ML estimates for materials that may not exist (not calculations)

When 4H-SiC(0001) with a LaRh3 overlayer is calculated with ML-r²SCAN, the interface energy is 0.6 J/m².
We ran ML-r²SCAN+rVV10 on the perovskite PrScO3(100)/cubic Cu3Au(100) interface (remark: this method failed a lab check) and found that its work of separation is 1.6 J/m².
We ran ML-HSE06 on a learned potential's paths on Ag(i) diffusion in Ag2NdTlS3 [#62] (ion charge: 1, path: the easiest) and found that its migration barrier is 0.2 eV.
When a (210)-oriented surface of Na4Si23 [#223] is calculated with ML-r²SCAN, the surface energy is 0.9 J/m2.
We ran ML-r²SCAN on Nb10Zr9B3Se13 [#9] and found that its mean linear thermal expansion at 300 K is 8 ppm/K.
We ran an ML model of a dielectric-dependent hybrid + SOC on the interface of β-AlGaO3 with β-AlGa0.5In0.5O3, (010) orientation, at the in-plane lattice constant of β-Al0.5Ga1.5O3 (remark: this method failed a lab check) and found that its electron barrier from the first layer into the second is -1.2 eV.
We ran ML-r²SCAN on PtPdGaZnAl8 [#123] and found that its formation energy is -0.4 eV/atom.
When amorphous Ta37Ni35Ti28 is calculated with ML-r²SCAN (remark: a learned potential made the glass), the formation energy is -0.1 eV/atom.
When Ca2Tb10Y2N9 [I4/mcm] is calculated with ML-r²SCAN, the formation energy is -1.5 eV/atom.
We ran ML-r²SCAN on the (001) surface of YGe [Cmcm] and found that its work function is 3.2 eV.
When a (131)-oriented surface of MnZr3N [#63] is calculated with an ML model of the study of adsorption in HSE06 (starting from r²SCAN's structures), the adsorption energy of Cl by HSE06 is -3.0 eV.
When Sn5Sc5La3 [#2] is calculated with ML-r²SCAN+rVV10, the formation energy is -0.8 eV/atom.
We ran ML-r²SCAN+rVV10 on a (11-1)-oriented surface of Ca6Sb3P [#14] and found that its ionization energy is 3.5 eV.
When a (100)-oriented surface of ZnBeGe2As4 [#82] (from the bulk band edges) is calculated with ML-r²SCAN, the ionization energy is 5.0 eV.
When HgBa3O2 [#71] is calculated with ML-r²SCAN, the predicted band gap is 0.0 eV.
When Ga2AsP(110) with a VNi2 overlayer is calculated with ML-r²SCAN with HSE06 band edges (remark: this method failed a lab check), the electron barrier is 1.0 eV.